ML-DFT (r2SCAN) gives FrKTi4BrNO12 (space group P1) an electronic permittivity by r2SCAN of 3.48.